# A fitted model's guesses for known or invented materials (not first-principles results)

formula; functional; remark; valence-band offset (Hg₀.₅₆₂₅Cd₀.₄₃₇₅S minus Zn₀.₅Mg₀.₅S₀.₈₇₅Se₀.₁₂₅) [eV]
junction between HgCdS (Hg fraction 0.5625) and Zn₀.₅Mg₀.₅S₀.₈₇₅Se₀.₁₂₅, pseudomorphic on Al₀.₅₆₂₅Ga₀.₄₃₇₅Sb(001); ML-HSE06 + spin-orbit coupling; this method failed a lab check; 0.4